compound  symmetry  case  functional  remark  result
As1 P1 Pt3 Se5 Te5 Zr3  P31m, No. 157  -  ML-r2SCAN  -  estimated band gap 0.00 eV
Mo1 O6 W1  Amm2, No. 38  (010) face, from the bulk band edges  ML-r2SCAN  -  ionization potential 8.02 eV
amorphous B86O14 at 2.857 g/cm³  -  -  ML-r²SCAN+rVV10  a learned potential made the glass  formation energy -0.19 eV/atom
Bi1 P1 Sr3  Pm-3m, No. 221  (P_Bi + Bi_P) defect complex, charge: 0  ML-r2SCAN  -  energy to exchange two nearby atoms 1.22 eV
LaYNi2Zn4  Amm2  -  ML-r2SCAN  -  bulk modulus 86 GPa
amorphous SiO2/HfO2 with an oxide layer of 50% Na and 50% Sr  -  -  ML-r2SCAN  a learned potential made the glass; this method failed a lab check; the HfO2 is largely crystalline  threshold shift -1.425 V
CaGe/InP(001)  -  -  ML-r2SCAN  -  interface energy -0.31 J/m²
amorphous Sb-Si-As-Ge (30 at.% Si, 28 at.% As and 10 at.% Ge, balance Sb)  -  -  ML-r²SCAN+D3  a learned potential made the glass  formation energy -0.04 eV/atom
InxGa1−xAs (x = 0.3125)/AlxGa1−xAs (x = 0.6875) heterojunction, pseudomorphic on ZnSe(110)  -  -  ML-HSE06 with spin–orbit coupling  this method failed a lab check  hole barrier from the first layer into the second 0.54 eV
Ba2 Sr1 Zn1  P-3, No. 147  -  ML-r2SCAN  -  shear modulus 6.8 GPa
Cd3 Mg1 Te4  P-43m, No. 215  Cr_{Cd} center  ML-HSE06  further charges may be stable  transition level above valence band (+1/0) 0.13 eV
crystalline W3ZrC4/a-HfO2 stack  -  -  ML-r2SCAN  a learned potential made the glass; this method failed a lab check  effective work function 4.05 eV
Hf21Mg2Si4Ni3  P4  (001) surface  ML-r2SCAN  -  adsorption energy of H by r2SCAN -1.13 eV
amorphous LuON (45.1 at.% Lu, 29.7 at.% O and 25.3 at.% N)  -  -  ML-r²SCAN with HSE06's shift  a learned potential made the glass; this method failed a lab check  estimated Tauc gap 3.05 eV
graphite/monolayer PdSe2  -  -  ML-r²SCAN+rVV10  -  unrelaxed work of separation 0.33 J/m²
Ta5B6/AlGaSb2(001)  -  -  ML-r²SCAN with HSE06 band edges  this method failed a lab check  electron barrier 0.52 eV
In1 O3 Sb1  C2/c, No. 15  (Sb_In + In_Sb) defect complex, charge: 0  ML-r2SCAN  -  energy to exchange two nearby atoms 1.54 eV
I-43m Ca4Al6O13(100) on I-42m Cu2CdGeSe4(001)  -  -  ML-r²SCAN+rVV10 with HSE06 band edges  -  valence offset (film less substrate) -2.25 eV
β-(InxSc1−x)2O3 (x = 0.125)/β-Al1.25In0.25Ga0.5O3 heterojunction, pseudomorphic on β-AlIn0.25Ga0.75O3(001)  -  -  an ML model of a dielectric-dependent hybrid with spin–orbit coupling  this method failed a lab check  hole barrier from the first layer into the second 0.23 eV
amorphous Si-Hf-O (cation ratio Si:Hf = 70:30)  -  -  ML-r²SCAN+rVV10  a learned potential made the glass  Young's modulus 73 GPa
Ni1 Ti1 V2  P4/mmm, No. 123  -  ML-r2SCAN  -  energy of formation -0.12 eV per atom
As1 Ra1 Rb1  Pnma, No. 62  (100) face, from the bulk band edges  ML-HSE06  -  ionization potential 2.07 eV
As2 Cu1  P21/c, No. 14  Si_{As} center, in the growth that favours it most  ML-r²SCAN with HSE06 band edges  further charges may be stable  formation energy with Fermi level in mid gap 0.67 eV
B4 Na1 Zn4  P42/n, No. 86  (210) face  ML-r2SCAN  -  surface energy 0.97 J/m²
Li  Fm-3m, No. 225  cadmium dissolved at low concentration  ML-r2SCAN  -  heat of solution from its element -0.39 eV
Al1 Ca2 Ga3 O8  R-3m, No. 166  -  ML-r2SCAN  -  electronic permittivity by r2SCAN 3.46
Cr1 La1 Ni2 O5  Pbam, No. 55  (201) face  ML-r²SCAN+U  -  ionization potential 4.48 eV
Ca1 Mg1 O8 Sc4  Amm2, No. 38  -  ML-r2SCAN  -  electronic permittivity by r2SCAN 4.05
F1 H1 Mg1  Pmn21, No. 31  (150) face  ML-r²SCAN+rVV10  -  ionization potential 6.15 eV
As2 Sc6 Se3 Te1  C2/m, No. 12  -  ML-r2SCAN  -  energy of formation -1.69 eV per atom
amorphous IGZO (In:Ga:Zn = 47:42:11)  -  -  ML-r²SCAN+rVV10  a learned potential made the glass  density 6.12 g/cm³
PrCo2Ir2B  Cmm2  (001) surface  ML-r2SCAN  -  adsorption energy of CH3 by r2SCAN -0.03 eV